Machine-learning estimates, not calculations

Within ML-predicted r2SCAN+rVV10, SrZn$_{2}$As$_{2}$(10$\bar{1}$1) with a SrH$_{2}$(011) overlayer is found to have an interfacial work of separation of 0.79 J m-2.

Ca$_{2}$Ga$_{2}$O$_{5}$(010) with a trigonal SiO$_{2}$(10$\bar{1}$0) overlayer was studied in ML-predicted r2SCAN+rVV10, where its interfacial work of separation equals 2.81 J m-2.

SrNb$_{2}$O$_{6}$(010) with a TiIr$_{3}$(110) overlayer was studied in ML-predicted r2SCAN+rVV10 (remark: this method failed a lab check: work of separation), where its interfacial work of separation equals 1.66 J m-2.

Within ML-predicted r2SCAN+rVV10, Li$_{3}$P(10$\bar{1}$0) with a Cs(111) overlayer (remark: this method failed a lab check: work of separation) is found to have an interfacial work of separation of 0.29 J m-2.

Within ML-predicted r2SCAN+rVV10, ZnGeAs$_{2}$(101) with an IrSi(010) overlayer (remark: this method failed a lab check: work of separation) is found to have an interfacial work of separation of 1.84 J m-2.

Within ML-predicted r2SCAN+rVV10, LuNiSb(110) with a CuInS$_{2}$(110) overlayer is found to have an interfacial work of separation of 1.66 J m-2.

SrCaSi(001) with a TaSi$_{2}$(10$\bar{1}$1) overlayer was studied in ML-predicted r2SCAN+rVV10 (remark: this method failed a lab check: work of separation), where its interfacial work of separation equals 1.99 J m-2.

Zr$_{3}$AlN(010) with a HfN(100) overlayer was studied in ML-predicted r2SCAN+rVV10, where its interfacial work of separation equals 2.69 J m-2.

Within ML-predicted r2SCAN+rVV10, Pm-3m LuMg(100) on Fd-3m Y2Ti2O7(100) (remark: this method failed a lab check: work of separation) is found to have an interfacial work of separation of 2.31 J m-2.

Li$_{2}$S(110) with a MoP$_{2}$(111) overlayer was studied in ML-predicted r2SCAN+rVV10 (remark: this method failed a lab check: work of separation), where its interfacial work of separation equals 0.62 J m-2.

Within ML-predicted r2SCAN+rVV10, TlBr(110) with a Sn(100) overlayer (remark: this method failed a lab check: work of separation) is found to have an interfacial work of separation of 0.42 J m-2.

Cd(0001) on C(110) (diamond structure) was studied in ML-predicted r2SCAN+rVV10 (remark: this method failed its lab check), where its interfacial work of separation equals 1.56 J m-2.

Sn(100) on B-ended NbB2(0001) (aluminium diboride structure) was studied in ML-predicted r2SCAN+rVV10 (remark: this method has passed no lab check, and failed one on pairs that react), where its interfacial work of separation equals 1.63 J m-2.

FePt(101) with a V$_{3}$Ge(110) overlayer was studied in ML-predicted r2SCAN+rVV10, where its interfacial work of separation equals 4.37 J m-2.

K$_{2}$HgO$_{2}$(110) with a ZrPtGe(001) overlayer was studied in ML-predicted r2SCAN+rVV10 (remark: this method failed a lab check: work of separation), where its interfacial work of separation equals 1.43 J m-2.

Within ML-predicted r2SCAN+rVV10, BaWO$_{4}$(001) with a cubic PbTiO$_{3}$(110) overlayer is found to have an interfacial work of separation of 0.75 J m-2.